These calculated values have been blurred a little, so none is exact

compound & symmetry & system & functional & remark & result \\
\hline
InGaZnO4 & P2/m & W_In-V_Ga complex, an ordered alloy & approximate HSE06 & W_In–v_Ga can rearrange into a lower defect & ε(+2/+1) measured down from the conduction band edge 1.86 eV \\
BN & - & +2 state of interstitial Zn, hexagonal & approximate r2SCAN & - & rate-limiting migration barrier (within the (0 0 1) plane) 0.74 eV \\
Si3N4 & P63/m & Ta migration by the interstitial mechanism, β-phase, charge +2, unpaired electrons: 3 & approximate HSE06 & - & migration enthalpy (along [0 0 1]) 1.77 eV \\
α-Al2O3 & - & zirconium substituting for aluminum beside substitutional carbon on the oxygen sublattice & approximate HSE06 & C_O–Zr_Al(+7) has rearranged away from the named sites; C_O–Zr_Al(+7) may not be converged; the host may rearrange around C_O–Zr_Al(+7); C_O(+6) may not be converged & pair binding energy at total charge +7 -2.52 eV \\
bixbyite In2O3 & - & one Hf atom in place of a host In atom adjacent to Al substituting for In & approximate HSE06 & - & Fermi-level-dependent binding energy at the host's own trapped hole's level -0.36 eV \\
wurtzite ZnO & - & Al_Zn-V_Zn complex & approximate HSE06 & - & transition level above valence band (0/-1) 0.6 eV \\
o-HfO2 & Pca21 & complex of Mg substituting for Hf and a Si atom occupying a Hf site & approximate HSE06 & the host may rearrange around Mg_Hf–Si_Hf(0); the host may rearrange around Mg_Hf(0) & pair binding energy (Mg_Hf(0) + Si_Hf(0) → Mg_Hf–Si_Hf(0)) 1.95 eV \\
4H-SiC & - & complex of substitutional O on the C sublattice and interstitial O & approximate HSE06 & - & binding energy for E_F pinned at mid-gap 2.97 eV \\
cuprite Cu2O & - & Sn interstitial in the 0 charge state & approximate r2SCAN & The lowest form's or the saddle's largest moves, in the smaller cell and then in HSE06, add up to over 0.8 Å, so HSE06's value is less sure & migration energy (in all three dimensions) 1.1 eV \\
wurtzite AlN & - & Li at a site normally held by Al and the Ca_Al substitutional defect on neighbouring sites & approximate HSE06 & - & -2/-3 thermodynamic level (from VBM) 2.61 eV \\
HfZrO4 & Pc & Al on Hf's site next to Ta on Hf's site, an ordered alloy & approximate HSE06 & some electrons of Al_Hf–Ta_Hf(-4) may be the host's own; Al_Hf–Ta_Hf(-4) may not be converged & (-2/-4) level measured from the valence band maximum 5.7 eV \\
wurtzite GaN & - & Be-on-Ga substitution in the first coordination shell of a single Li atom replacing Ga & approximate HSE06 & the host may rearrange around Be_Ga–Li_Ga(0) & neutral complex dissociation energy 1.5 eV \\
fcc Cu & - & Mg_Cu with a neighbouring V_Cu & approximate r2SCAN & - & kinetic barrier to long-range diffusion (in all three dimensions) 0.86 eV \\
monoclinic ZrO2 & - & interstitial Zn atoms [0] & approximate r2SCAN & - & long-range migration barrier (at least along [0 1 0]) 2.86 eV \\
zinc-blende GaAs & - & complex of the N-on-As substitution and the Ga_As substitutional defect at nearest-neighbour separation & approximate HSE06 & - & E(-1/-2) − E_VBM 1.04 eV \\
rock-salt MgO & - & Li_Mg substitution paired with a Li_Mg substitution & approximate HSE06 & - & ε(0/-1) above the valence band maximum 0.38 eV \\
β-Ga2O3 & C2/m & Al_Ga-Ti_Ga complex & approximate HSE06 & - & equilibrium binding energy at the host's own trapped hole's level 0 eV \\
rhombohedral LaAlO3 & - & Hf on the Al site next to Sr in place of one La atom & approximate HSE06 & - & binding energy of the neutral pair 5.71 eV \\
HfSiO4 & I41/amd & vacancy on the Si sublattice adjacent to a single H interstitial & approximate HSE06 & the host may rearrange around v_Si–H_i(0); v_Si(0) can rearrange into a lower defect; v_Si can rearrange into a lower defect & neutral-state association energy 6.21 eV \\
zircon (ZrSiO4) & - & P occupying one Si site and a vacant Zr site on neighbouring sites & approximate HSE06 & P_Si–v_Zr can rearrange into a lower defect & binding energy (positive if they attract) (P_Si(+1) + v_Zr(-2) → P_Si–v_Zr(-1)) 0.95 eV \\
GeO2 & P42/mnm & mobile interstitial Na, q = +1, rutile & approximate r2SCAN & - & migration barrier (along [0 0 1]) 0.27 eV \\
Ge-I & - & 1NN complex of substitutional Sb on the Ge site with Sb substituting for Ge & approximate HSE06 & - & binding energy associated with Sb_Ge(+1) + Sb_Ge(+1) + 2 e⁻ → Sb_Ge–Sb_Ge(0) -0.12 eV \\
cubic Y2O3 & Ia-3 & first-neighbour pair formed by one F atom in place of a host O atom and the Hf-on-Y substitution & approximate HSE06 & - & energy lowering upon pairing, F_O(+1) + Hf_Y(+1) → F_O–Hf_Y(+2) -0.37 eV \\
Y3Al5O12 & Ia-3d & mobile interstitial Fe [+3], garnet, unpaired electrons: 5 & approximate r2SCAN & - & migration barrier (in all three dimensions) 0.65 eV \\